Surrogate-model predictions

Within surrogate r2SCAN+rVV10, I4/mmm TaNi2(001) on Cmcm TaB(111) is found to have a work of interfacial separation of 4.87 J/m2.

Within surrogate r2SCAN+rVV10, Ti-terminated Ti2GaC(0001) (211 MAX type) with a CuAu(101) overlayer (remark: this method has passed no lab check, and failed one on pairs that react) is found to have a work of separation (WoS) of 4.08 J/m2.

Within surrogate r2SCAN+rVV10, P63/mmc Zn(0001) on P63/mmc Sc2O2S(0001) (remark: this method failed a lab check: work of separation) is found to have a work of interfacial separation of 0.4 J/m2.

Cmcm BaPdS2(110) on Fm-3m K2Se(111) was studied in surrogate r2SCAN+rVV10, where its work of interfacial separation equals 0.42 J/m2.

NiSi(111) (MnP type) with a Pd(111) overlayer was studied in surrogate r2SCAN+rVV10 (remark: this method has passed no lab check, and failed one on pairs that react), where its work of separation (WoS) equals 4.04 J/m2.

a cubic TiRu(100)/cubic TiPtSn(100) junction was studied in surrogate r2SCAN+rVV10 (remark: this method failed a lab check: work of separation), where its work of interfacial separation equals 3.4 J/m2.

Within surrogate r2SCAN+rVV10, a cubic ScAuSn(110)/orthorhombic In4Te3(010) junction is found to have a work of interfacial separation of 1.01 J/m2.

an orthorhombic TiSi(001)/orthorhombic Cu3AsS4(010) junction was studied in surrogate r2SCAN+rVV10 (remark: this method failed a lab check: work of separation), where its work of interfacial separation equals 2.18 J/m2.

a cubic ThN(100)/orthorhombic Ru2Si(001) junction was studied in surrogate r2SCAN+rVV10, where its work of interfacial separation equals 2.86 J/m2.

a rhombohedral KDyS2(10-14)/cubic CsF(110) junction was studied in surrogate r2SCAN+rVV10, where its work of interfacial separation equals 0.54 J/m2.

a hexagonal AlN(10-10)/rhombohedral Y6WO12(01-12) junction was studied in surrogate r2SCAN+rVV10, where its work of interfacial separation equals 1.98 J/m2.

R-3m TlSbTe2(0001) on R-3m KDyS2(0001) was studied in surrogate r2SCAN+rVV10, where its work of interfacial separation equals 0.47 J/m2.